{"compound": "stephanite (Ag5SbS4)", "method": "ML-r²SCAN and r²SCAN+rVV10", "static k value": 16}
{"compound": "Cd2Ge2As3P", "space_group": "C2", "method": "ML-r²SCAN and r²SCAN+rVV10", "static k value": 16}
{"compound": "calcium-ferrite-type CaCr2O4", "method": "ML-r²SCAN+U and HSE06", "static k value": 11}
{"compound": "Zn2NCl", "space_group": "P-3m1", "method": "ML-r2SCAN meta-GGA", "static k value": 12}